Calculated results with some random noise added

crystal	space group	system	method	remark	result
monoclinic hafnium oxide	-	(N$_{\mathrm{i}}$–Si$_{\mathrm{Hf}}$) defect complex	approximate DFT-HSE06	-	double donor level (+2/+1) above E$_{v}$ 2.45 eV
4H-silicon carbide	-	(V$_{\mathrm{Si}}$–Ti$_{\mathrm{Si}}$) defect complex	approximate DFT-HSE06	Ti_Si–v_Si(0) can rearrange into a lower defect; Ti_Si–v_Si can rearrange into a lower defect; v_Si can rearrange into a lower defect	pairing energy (Ti$_{\mathrm{Si}}^{0}$ + V$_{\mathrm{Si}}^{0}$ ⇌ (Ti$_{\mathrm{Si}}$–V$_{\mathrm{Si}}$)$^{0}$, positive if bound) -0.34 eV
sinoite (disilicon dinitride oxide)	-	(V$_{\mathrm{O}}$–C$_{\mathrm{N}}$) defect complex	approximate DFT-HSE06	-	pairing energy (C$_{\mathrm{N}}^{0}$ + V$_{\mathrm{O}}^{+1}$ ⇌ (C$_{\mathrm{N}}$–V$_{\mathrm{O}}$)$^{+1}$, positive if bound) 0.81 eV
zinc-blende SiGe	F-43m	Sb on Si's site next to interstitial O, an ordered alloy	approximate DFT-HSE06	-	pairing energy (n-type limit, E$_{F}$ = E$_{c}$, positive if bound) 0.05 eV
wurtzite aluminum nitride	P6$_{3}$mc, no. 186	(V$_{\mathrm{Al}}$–Mg$_{\mathrm{Al}}$) defect complex	approximate DFT-HSE06	Mg_Al–v_Al(-4) may not be converged; Mg_Al–v_Al can rearrange into a lower defect	transition level (-3/-4) above E$_{v}$ 2.62 eV
monoclinic gallium oxide	-	(Zn$_{\mathrm{Ga}}$–C$_{\mathrm{O}}$) defect complex	approximate DFT-HSE06	the host may rearrange around C_O–Zn_Ga(+5); C_O–Zn_Ga(+5) may not be converged	pairing energy (C$_{\mathrm{O}}^{+4}$ + Zn$_{\mathrm{Ga}}^{+1}$ ⇌ (C$_{\mathrm{O}}$–Zn$_{\mathrm{Ga}}$)$^{+5}$, positive if bound) 4.33 eV
bixbyite yttrium oxide	-	vacancy-assisted diffusion of substitutional hafnium on yttrium sites, q = -2	approximate DFT-r2SCAN	-	migration barrier in all three dimensions 2.95 eV
monoclinic HZO	Pc, no. 7	(V$_{\mathrm{O}}$–F$_{\mathrm{O}}$) defect complex, alloy in an ordered configuration	approximate DFT-HSE06	-	double donor level (+2/+1) above E$_{v}$ 3.63 eV
zincblende gallium arsenide	F-43m, no. 216	(Si$_{\mathrm{As}}$–B$_{\mathrm{Ga}}$) defect complex	approximate DFT-HSE06	B_Ga–Si_As(-1) can rearrange into a lower defect	pairing energy (p-type limit, E$_{F}$ = E$_{v}$, positive if bound) 0.36 eV
anatase (titanium dioxide)	-	(N$_{\mathrm{O}}$–Mg$_{\mathrm{Ti}}$) defect complex	approximate DFT-HSE06	-	pairing energy (Mg$_{\mathrm{Ti}}^{-2}$ + N$_{\mathrm{O}}^{+4}$ ⇌ (Mg$_{\mathrm{Ti}}$–N$_{\mathrm{O}}$)$^{+2}$, positive if bound) 1.34 eV
hexagonal lanthanum oxide	P-3m1, no. 164	(Y$_{\mathrm{La}}$–N$_{\mathrm{O}}$) defect complex	approximate DFT-HSE06	the host may rearrange around N_O–Y_La(+5); N_O–Y_La(+5) may not be converged; the host may rearrange around N_O(+5); N_O(+5) may not be converged	pairing energy (N$_{\mathrm{O}}^{+5}$ + Y$_{\mathrm{La}}^{0}$ ⇌ (N$_{\mathrm{O}}$–Y$_{\mathrm{La}}$)$^{+5}$, positive if bound) 0.85 eV
monoclinic zirconia	-	(Ta$_{\mathrm{Zr}}$–Mg$_{\mathrm{Zr}}$) defect complex	approximate DFT-HSE06	-	pairing energy (Mg$_{\mathrm{Zr}}^{-2}$ + Ta$_{\mathrm{Zr}}^{0}$ ⇌ (Mg$_{\mathrm{Zr}}$–Ta$_{\mathrm{Zr}}$)$^{-2}$, positive if bound) -0.34 eV
rutile SnO2	P42/mnm	vacancy of Sn next to interstitial H	approximate DFT-HSE06	the host may rearrange around v_Sn–H_i(0); v_Sn–H_i can rearrange into a lower defect	transition level (0/-2) above E$_{v}$ 1.33 eV
InGaZnO4	P2/m	W on In's site next to interstitial H, an ordered alloy	approximate DFT-HSE06	at or just beyond a band edge in HSE06	double donor level (+2/+1) above E$_{v}$ 3.04 eV
bixbyite indium oxide	-	(Hf$_{\mathrm{In}}$–C$_{\mathrm{O}}$) defect complex	approximate DFT-HSE06	the host may rearrange around C_O–Hf_In(+5); C_O–Hf_In(+5) may not be converged; C_O(+6) may not be converged	pairing energy (E$_{F}$ = E$_{v}$ + E$_{g}$/2, positive if bound) -1.8 eV
zircon-type hafnium silicate	-	(Ti$_{\mathrm{Hf}}$–Si$_{\mathrm{Hf}}$) defect complex	approximate DFT-HSE06	-	pairing energy (Si$_{\mathrm{Hf}}^{0}$ + Ti$_{\mathrm{Hf}}^{0}$ ⇌ (Si$_{\mathrm{Hf}}$–Ti$_{\mathrm{Hf}}$)$^{0}$, positive if bound) 0.15 eV
alpha-alumina	-	(Cu$_{\mathrm{i}}$–Ca$_{\mathrm{Al}}$) defect complex	approximate DFT-HSE06	Ca_Al–Cu_i(+3) may not be converged	triple donor level (+3/+2) above E$_{v}$ 0.6 eV
fluorite calcium fluoride	-	(V$_{\mathrm{Ca}}$–V$_{\mathrm{Ca}}$) defect complex	approximate DFT-HSE06	the host may rearrange around v_Ca–v_Ca(-2); v_Ca–v_Ca(-3) may not be converged	triple acceptor level (-2/-3) above E$_{v}$ 3.32 eV
orthorhombic yttrium fluoride	-	interstitial aluminum diffusion, q = +1	approximate DFT-r2SCAN	-	migration energy along [0 1 0] 0.78 eV
molybdenite (molybdenum disulfide)	P6$_{3}$/mmc, no. 194	(Ta$_{\mathrm{Mo}}$–Se$_{\mathrm{S}}$) defect complex	approximate DFT-HSE06	-	pairing energy (Se$_{\mathrm{S}}^{0}$ + Ta$_{\mathrm{Mo}}^{-1}$ ⇌ (Se$_{\mathrm{S}}$–Ta$_{\mathrm{Mo}}$)$^{-1}$, positive if bound) 0.19 eV
beta-Si3N4	P63/m	Ge on Si's site next to Hf on Si's site	approximate DFT-HSE06	-	transition level (0/-2) above E$_{v}$ 3.97 eV
wurtzite gallium nitride	-	(H$_{\mathrm{i}}$–Zn$_{\mathrm{Ga}}$) defect complex	approximate DFT-HSE06	-	pairing energy (p-type limit, E$_{F}$ = E$_{v}$, positive if bound) 0.53 eV
alpha-quartz SiO2	P3221	Ga on Si's site next to N on O's site	approximate DFT-HSE06	-	pairing energy (Ga$_{\mathrm{Si}}^{-1}$ + N$_{\mathrm{O}}^{0}$ ⇌ (Ga$_{\mathrm{Si}}$–N$_{\mathrm{O}}$)$^{-1}$, positive if bound) 0.16 eV
diamond-cubic silicon	-	interstitial fluorine diffusion, q = +1	approximate DFT-HSE06	At the lowest form or the saddle a carrier is only weakly bound, and spreads over much of the supercell	migration barrier in all three dimensions 1.93 eV